Rough figures, taken from calculations and perturbed at random.

Property: hole barrier from the first layer into the second; system: an In₀.₁₂₅Al₀.₆₂₅Ga₀.₂₅As₀.₄₃₇₅P₀.₅₆₂₅/GaAs₁₋ₓPₓ (x = 0.125) heterostructure, pseudomorphic on AlAs(001); approximate HSE06 + spin-orbit coupling value: about -0.59 eV.
Estimated hole barrier from the first layer into the second for a Cd₀.₂₅Mg₀.₇₅S₀.₆₂₅Se₀.₃₇₅/InₓGa₁₋ₓAs (x = 0.5) heterostructure, pseudomorphic on InP(110) (approximate HSE06 + spin-orbit coupling): about -2.0 eV.
For the hole barrier from the first layer into the second of a CaHfO₃/LaGaₓIn₁₋ₓO₃ (x = 0.75) heterostructure, pseudomorphic on SrTiO₃(001), approximate dielectric-dependent hybrid + spin-orbit coupling yields about -0.23 eV.
For the hole barrier from the first layer into the second of an InₓAl₁₋ₓP (x = 0.75)/InₓGa₁₋ₓAs (x = 0.25) heterostructure, pseudomorphic on In₀.₇₅Al₀.₂₅P(001), approximate HSE06 + spin-orbit coupling yields about -0.7 eV.
This section concerns an AlP₁₋ₓSbₓ (x = 0.9375)/AlₓGa₁₋ₓSb (x = 0.375) heterostructure, pseudomorphic on GaSb(110), whose hole barrier from the first layer into the second in approximate HSE06 + spin-orbit coupling is about -0.56 eV.
The table lists the approximate HSE06 + spin-orbit coupling hole barrier from the first layer into the second for Si0.21875Ge0.78125/Si0.40625Ge0.59375 on Si0.25Ge0.75(001) as about -0.12 eV.
The approximate HSE06 + spin-orbit coupling number for the hole barrier from the first layer into the second of an InₓGa₁₋ₓAs (x = 0.6875)/In₀.₇₅Ga₀.₂₅As₀.₈₇₅P₀.₁₂₅ heterostructure, pseudomorphic on InP(001) is about 0.0 eV.
Method: approximate HSE06 + spin-orbit coupling; property: hole barrier from the first layer into the second; structure: a MgₓZn₁₋ₓO (x = 0.375)/CdₓZn₁₋ₓO (x = 0.1875) heterostructure, pseudomorphic on ZnO(0001) (remark: this method failed a lab check: barrier for holes); value: -0.42 eV.
Evaluating the hole barrier from the first layer into the second for an InₓGa₁₋ₓAs (x = 0.1875)/InₓGa₁₋ₓP (x = 0.3125) heterostructure, pseudomorphic on GaAs(110) with approximate HSE06 + spin-orbit coupling gives about 0.39 eV.
As for In0.3125Al0.6875As/In0.5625Ga0.4375As0.8125P0.1875 on InP(001), the hole barrier from the first layer into the second with approximate HSE06 + spin-orbit coupling comes out at -0.19 eV.
Checked the approximate HSE06 + spin-orbit coupling hole barrier from the first layer into the second for a Zn₀.₆₂₅Mg₀.₃₇₅S₀.₁₈₇₅Te₀.₈₁₂₅/CdSe heterostructure, pseudomorphic on GaSb(001) and got 0.35 eV.
Entry for a ZnₓCd₁₋ₓTe (x = 0.125)/MgTe heterostructure, pseudomorphic on CdTe(001): approximate HSE06 + spin-orbit coupling hole barrier from the first layer into the second = 0.86 eV.
